K3LiNp2O6 (C2/m) | ML-r2SCAN+rVV10 | m_e* 11.1 m_e
Bi24Nb2O41 (P222) | ML-r2SCAN meta-GGA | m_e* 0.56 m_e
Na3TaSe2S2 (Fmm2) | ML-r2SCAN+rVV10 | m_e* 1.20 m_e
ordered Al0.75Ga0.25P (Cc) | ML-r2SCAN meta-GGA | m_e* 0.40 m_e
Ba3CuPtO6 (C2/c) | ML-r2SCAN meta-GGA | m_e* 15.8 m_e
CeSi2O6 (P-3m1) | ML-r2SCAN meta-GGA | m_e* 36 m_e
KSc2V7P7O30 (P-1) | ML-r2SCAN+U | m_e* 24.0 m_e
BaAgRhF6 (P312) | ML-r2SCAN meta-GGA | m_e* 7.1 m_e
BiLuTe3 (Fmmm) | ML-r2SCAN+rVV10 | m_e* 0.30 m_e
H2BaPa2O7 (I4/mmm) | ML-r2SCAN meta-GGA | m_e* 19.8 m_e
Cs5TaN4F2 (Amm2) | ML-r2SCAN meta-GGA | m_e* 1.32 m_e
MnCr3O6 (P2_1) | ML-r2SCAN+U | m_e* 6.9 m_e
LaCd3As3 (Ama2) | ML-r2SCAN+rVV10 | m_e* 0.31 m_e
Mg30CaCrO32 (P4/mmm) | ML-r2SCAN+U | m_e* 10.9 m_e
Sr3InP7 (P2_1/m) | ML-r2SCAN meta-GGA | m_e* 0.57 m_e
C5H11N3Ga (C2/m) | ML-r2SCAN+rVV10 | m_e* 2.60 m_e
orthorhombic Lu2W3O12 | ML-r2SCAN meta-GGA | m_e* 1.90 m_e
KAc2TaO6 (C2/m) | ML-r2SCAN meta-GGA | m_e* 1.01 m_e
Ba2VO4 (P2_1/c) | ML-r2SCAN+U | m_e* 7.0 m_e
Ac2(CN2)NCl (P-3) | ML-r2SCAN meta-GGA | m_e* 0.76 m_e
ordered SrTi0.75Zr0.25O3 (P1) | ML-r2SCAN meta-GGA | m_e* 0.86 m_e
FrK2Sb (Fm-3m) | ML-r2SCAN+rVV10 | m_e* 0.170 m_e
Li4Bi3US8 (R-3m) | ML-r2SCAN+rVV10 | m_e* 0.44 m_e
Cs6ZnIn6N2O21 (C2) | ML-r2SCAN meta-GGA | m_e* 1.05 m_e